{"compound": "Nd2Pt5B4", "space_group": "C2/m", "method": "ML-r²SCAN", "shear modulus [GPa]": 63}
{"compound": "MgHfZr6", "space_group": "P4/mmm", "method": "ML-r²SCAN", "shear modulus [GPa]": 40}
{"compound": "PbTl on amorphous ZrO2", "method": "ML-r²SCAN", "remark": "a learned potential made the glass", "unrelaxed work of separation [J/m²]": 0.2}
{"compound": "F-43m LiZnN(110) on P-3m1 SrMg2N2(0001)", "method": "ML-r2SCAN+rVV10 with HSE06 band edges", "valence offset (film less substrate) [eV]": 0.3}
{"compound": "In4Sn3O12(001) deposited on Zn3P2(001)", "method": "ML-r2SCAN+rVV10 with HSE06 band edges", "valence offset (film less substrate) [eV]": -3.0}
{"compound": "Co2MoSi(211) surface", "space_group": "Fm-3m", "method": "ML-r²SCAN", "adsorption energy of F by r2SCAN [eV]": -1.6}
{"compound": "MgZrGaF9", "space_group": "I4/mmm", "method": "ML-r²SCAN", "static dielectric constant": 7}
{"compound": "Cu7Au5CO8", "space_group": "P-1", "method": "ML-r²SCAN", "formation energy [eV per atom]": -0.5}
{"compound": "LaRhTeO6", "space_group": "P-31c", "method": "ML-r²SCAN", "hole mass [m_e]": 6}
{"compound": "SiO2/HfO2 (amorphous, oxide dipole layer with Sc/Lu = 50/50, Sc + Lu dose: 10.9×10¹⁴ atoms/cm²)", "method": "ML-r²SCAN", "remark": "a learned potential made the glass; this method failed a lab check; the HfO2 is largely crystalline", "threshold shift [V]": -0.18}
{"compound": "SnSe(010) [Cmcm] deposited on Zr3GeO8(101)", "method": "ML-r2SCAN+rVV10 with HSE06 band edges", "valence offset (film less substrate) [eV]": 3.5}
{"compound": "Sr2Ga", "space_group": "I4/mcm", "system": "(Ga_Sr + Sr_Ga) defect complex, charge: 0", "method": "ML-r²SCAN", "energy to exchange two nearby atoms [eV]": 2.4}
{"compound": "CdZn3Te4", "space_group": "P-43m", "system": "Te interstitial migration, path: the easiest", "method": "ML-r2SCAN on a learned potential's paths", "migration barrier [eV]": 0.2}
{"compound": "AgGaTeO6", "space_group": "C2/c", "method": "ML-r²SCAN", "bulk modulus [GPa]": 109}
{"compound": "CsS2", "space_group": "C2/m", "method": "ML-r2SCAN+rVV10", "mean electron effective mass [electron masses]": 0.9}
{"compound": "Li(110) on LiTaO3(10−10) (lithium niobate structure)", "method": "ML-r2SCAN+rVV10", "remark": "this method failed a lab check", "work of separation [J/m²]": 1.4}